Approximate values: calculated results with some random noise added.

According to approximate HSE, the segregation energy E_seg from the In0.5Al0.5As interior for Bi in place of As at the interface of In0.5Al0.5As on In0.5Ga0.5As(001) (1.44×10¹⁴ per cm²) equals about -0.22 eV.
If approximate HSE is used for an indium dopant on a hafnium site paired with a lanthanum dopant on a hafnium site in monoclinic HfO2, the resulting metastable charge-state transition level (−1/−2) under the CBM is 4.89 eV.
For the migration energy barrier E_m parallel to the (0 0 1) plane for aluminum diffusing interstitially in wurtzite GaN (P6_3mc, singly positive), the approximate HSE value is about 1.8 eV.
For reference, the approximate HSE binding energy of the complex (energy released on pairing) for neutral defects for an indium dopant on a zinc site paired with a lithium dopant on a zinc site in wurtzite ZnO (remark: a level of Li_Zn(0) may be missing; Li_Zn probably holds its hole too weakly here) is about 2.7 eV.
Entry for interstitial Cl at the GaP/Si(001) interface (1.69×10¹⁴ cm⁻²): approximate HSE interstitial energy in the GaP interior with respect to the main interface site = about 0.71 eV.
The approximate HSE value of the charge-state transition level (+1/0) under the CBM for a chlorine dopant on a carbon site paired with a titanium dopant on a silicon site in 4H-SiC (P6_3mc) is about 0.4 eV.
The table lists the approximate r²SCAN segregation energy per defect for Ir Σ7(123) GB + Si_i (site 1) as about -1.11 eV.
In the case of Cu as an interstitial at the interface of Al0.25Ga0.75N on GaN(0001) (2.85×10¹⁴ per cm²), the segregation energy E_seg from the Al0.25Ga0.75N interior from approximate r²SCAN is about 0.0 eV.
Modelling the Hg0.125Cd0.875S0.6875Se0.25Te0.0625/Hg0.375Mg0.625Se heterojunction, coherently strained to (110)-oriented InP with approximate HSE06 + spin-orbit coupling, one finds that the VBO (Hg0.125Cd0.875S0.6875Se0.25Te0.0625 relative to Hg0.375Mg0.625Se) is 0.04 eV.
